ML estimates (not simulated directly).

With ML-HSE06 hybrid DFT, we obtain for orthorhombic CdFr$_{2}$Se$_{2}$(1 0 1) surface in Ibam (from the bulk band edges) an ionization potential of 4.40 eV.
With ML-r2SCAN meta-GGA, we obtain for cubic TcTaSb in F$\bar{4}$3m an energy of formation of -0.09 eV per atom.
With ML-r2SCAN meta-GGA, we obtain for tetragonal PtPdRhNb in I$\bar{4}$m2 a resistivity at 300 K of 15.0 μΩ cm.
With ML-HSE06 + spin-orbit coupling, we obtain for the junction between In$_{0.375}$Al$_{0.5}$Ga$_{0.125}$N and Ga$_{0.9375}$In$_{0.0625}$N (substrate: ZnO(0001)) (remark: this method failed a lab check) a hole barrier from the first layer into the second of 0.04 eV.
With ML-r2SCAN+rVV10, we obtain for triclinic Pt$_{3}$Pd$_{8}$Mg$_{2}$(1 $\bar{1}$ 0) surface in P$\bar{1}$ a work function of 5.00 eV.
With ML-r2SCAN+rVV10, we obtain for the Zn(0001)/MoSe$_{2}$ monolayer junction a unrelaxed work of separation of 0.46 J/m².
With ML-r2SCAN meta-GGA, we obtain for V$_{\mathrm{O}}^{×}$ in cubic RuTiSrKO$_{6}$ in F$\bar{4}$3m (O-rich) a defect formation energy of 2.95 eV.
Calculations on orthorhombic Mo$_{3}$Ni$_{2}$Na$_{2}$O$_{12}$ in P2$_{1}$2$_{1}$2$_{1}$ with ML-HSE06 hybrid DFT yield an estimated band gap of 4.56 eV.
Calculations on Pd5Au5Ru2 in P4/n with ML-r2SCAN meta-GGA yield a plasma frequency of 3.67 eV.
Calculations on rhombohedral Lu$_{4}$Sr$_{3}$O$_{9}$ in R3 with ML-HSE06 hybrid DFT yield an electronic permittivity of 3.53.
With ML-r2SCAN with hybrid band edges, we obtain for an amorphous Zr$_{0.6}$Y$_{0.4}$O$_{1.1}$N$_{0.47}$ gate dielectric on WS$_{2}$ monolayer (remark: a learned potential made the glass; this method failed a lab check) an electron barrier of 2.09 eV.
With ML-r2SCAN meta-GGA, we obtain for monoclinic Cu$_{3}$CaP$_{2}$(2 0 1) surface in C2/m a surface energy of 0.86 J/m².
Calculations on YAsPNO8 in P21/c with ML-r2SCAN meta-GGA yield an electronic permittivity by r2SCAN of 2.87.
Calculations on rhombohedral Bi$_{3}$Mn$_{4}$O$_{15}$Br in R3 with ML-HSE06 hybrid DFT yield an electronic permittivity of 6.67.
Calculations on orthorhombic Zn$_{3}$Sr$_{2}$Li in Fddd with ML-r2SCAN meta-GGA yield an estimated band gap of 0.00 eV.
Calculations on tetragonal GaCa$_{5}$Cs$_{9}$Br$_{10}$F$_{10}$ in I4 with ML-r2SCAN+rVV10 yield an energy of formation of -2.85 eV per atom.